Estimates, from a fitted model

# ML-estimated Debye temperature [K]; ML-estimated melting point [K]
Ru₄Mg₃CaO₁₂ = 549, 1600
HoB₂SPd₂ = 318, 1700
Ta₂V₂Sr₂OF₂ = 293, 1800
BaIr2As2 = 239, 1800
Pr₀.₉₈Te₀.₈₄₇As₀.₈₁Se₀.₃₆₃ = 243, 1800
NdFe6P6 = 570, 1600
Fm-3m Ir₂SrSm = 179, 1700
CuCeRbS₃ = 230, 1300